Estimated by a model fitted to DFT

Within surrogate hybrid DFT (HSE06), a nearest-neighbor La_Zn–Sn_Zn pair in ZnO (remark: shallow levels aren't counted) is found to have a (+1/+2) defect level above the top of the valence band of 2.06 eV.
A nearest-neighbor Mg_Hf–Ti_Zr pair in ordered Hf0.5Zr0.5O2 (#7) (compositionally ordered alloy) was studied in ML-estimated hybrid DFT (HSE06), where its complex binding energy ((Mg_Hf-Ti_Zr)′′′′ from Mg_Hf′′ + Ti_Zr′′, isolated defects minus complex) equals -0.53 eV.
Germanium interstitial migration in α-quartz SiO2 (#154) (q=-2) was studied in ML-hybrid DFT (HSE06), where its migration barrier equals 0.96 eV.
Within ML-predicted hybrid DFT (HSE06), Ta on Hf's site next to interstitial Na in monoclinic HfO2 (P21/c) (remark: shallow levels aren't counted) is found to have a (0/+1) defect level above the top of the valence band of 4.81 eV.
A nearest-neighbor Cl_i–Ni_i pair in CaF2 (#225) was studied in estimated hybrid DFT (HSE06), where its complex binding energy ((Cl_i-Ni_i)^{×} from Cl_i′ + Ni_i^{•}, isolated defects minus complex) equals 1.04 eV.
Within ML-hybrid DFT (HSE06), a nearest-neighbor Mn_Ga–Na_i pair in GaN is found to have a complex binding energy (neutral defects, isolated defects minus complex) of 2.27 eV.
Within ML-estimated hybrid DFT (HSE06), a nearest-neighbor F_O–Li_Sc pair in cubic Sc2O3 (remark: shallow levels aren't counted) is found to have a (-1/+1) defect level above the top of the valence band of 0.91 eV.
Within estimated hybrid DFT (HSE06), a nearest-neighbor F_C–Ge_Si pair in 3C-SiC (#216) is found to have a complex binding energy (E_F at the VBM, isolated defects minus complex) of 0.14 eV.
Within surrogate DFT (r2SCAN), vacancy-assisted diffusion of substitutional sodium on aluminum sites in Al is found to have a migration barrier of 1.21 eV.
Within ML-predicted hybrid DFT (HSE06), a nearest-neighbor Be_La–P_Al pair in rhombohedral AlLaO3 (#167) (remark: shallow levels aren't counted) is found to have a (-3/-1) defect level above the top of the valence band of 5.16 eV.
Palladium interstitial migration in tetragonal ZrO2 (#137) (q=0) was studied in ML-DFT (r2SCAN), where its migration barrier equals 1.35 eV.
A nearest-neighbor Ti_In–Zn_In pair in InP was studied in ML-predicted hybrid DFT (HSE06) (remark: shallow levels aren't counted), where its (-1/0) defect level above the top of the valence band equals 1.32 eV.
Within ML-hybrid DFT (HSE06), C on O's site next to interstitial N in hexagonal La2O3 (P-3m1) (remark: shallow levels aren't counted) is found to have a (+3/+5) defect level above the top of the valence band of 2.35 eV.
Within ML-predicted hybrid DFT (HSE06), a nearest-neighbor Pd_Si–F_i pair in Si is found to have a complex binding energy (E_F at midgap, isolated defects minus complex) of 0.81 eV.
Within ML-estimated DFT (r2SCAN), Ta migration by the interstitial mechanism in BAs (F-43m) (zinc-blende, charge -1) is found to have a migration barrier of 2.49 eV.
A nearest-neighbor La_Al–Cr_i pair in α-Al2O3 (#167) was studied in surrogate hybrid DFT (HSE06) (remark: shallow levels aren't counted), where its (+2/+3) defect level above the top of the valence band equals 1.73 eV.
Within surrogate hybrid DFT (HSE06), a nearest-neighbor Ta_Al–C_i pair in AlAs (remark: shallow levels aren't counted) is found to have a (+1/+2) defect level above the top of the valence band of 0.47 eV.
A nearest-neighbor Ag_Ge–P_O pair in rutile GeO2 (#136) was studied in ML-estimated hybrid DFT (HSE06), where its complex binding energy ((Ag_Ge-P_O)′′′′ from Ag_Ge′′′ + P_O′, isolated defects minus complex) equals -0.88 eV.
Within ML-estimated hybrid DFT (HSE06), a vacancy of Ge next to interstitial Li in zinc-blende SiGe (F-43m) (an ordered alloy) (remark: shallow levels aren't counted) is found to have a (-1/0) defect level above the top of the valence band of 0.35 eV.
A nearest-neighbor Be_Al–P_N pair in AlN was studied in ML-predicted hybrid DFT (HSE06) (remark: shallow levels aren't counted), where its (+2/+3) defect level above the top of the valence band equals 0.72 eV.
Within ML-hybrid DFT (HSE06), tellurium on the oxygen site next to the vanadium interstitial in monoclinic Ga2O3 is found to have a complex binding energy ((Te_O-vanadium_i)^{•••••} from Te_O^{••} + vanadium_i^{•••}, isolated defects minus complex) of -0.99 eV.
Within ML-predicted hybrid DFT (HSE06), C on Si's site next to I on N's site in beta-Si3N4 (P63/m) (remark: shallow levels aren't counted) is found to have a (-2/0) defect level above the top of the valence band of 4.38 eV.
A nearest-neighbor Ni_Ga–Li_i pair in GaAs was studied in estimated hybrid DFT (HSE06), where its complex binding energy (neutral defects, isolated defects minus complex) equals 1.55 eV.
Within ML-predicted hybrid DFT (HSE06), a nearest-neighbor Mg_Sn–Ti_Sn pair in romarchite (SnO) is found to have a complex binding energy ((Mg_Sn-Ti_Sn)′′ from Mg_Sn′′ + Ti_Sn^{×}, isolated defects minus complex) of -0.02 eV.
Cobalt interstitial migration in ZnTe (q=0) was studied in surrogate DFT (r2SCAN), where its migration barrier equals 0.28 eV.
Within ML-estimated DFT (r2SCAN), vacancy-assisted diffusion of substitutional arsenic on oxygen sites in MgO (q=-1) is found to have a migration barrier of 4.78 eV.
Manganese interstitial migration in GaSb (q=+1) was studied in ML-predicted hybrid DFT (HSE06), where its migration barrier equals 0.4 eV.
Niobium on the tungsten site next to the vanadium interstitial in 2H-WS2 (#194) was studied in ML-predicted hybrid DFT (HSE06) (remark: shallow levels aren't counted), where its (0/+1) defect level above the top of the valence band equals 1.11 eV.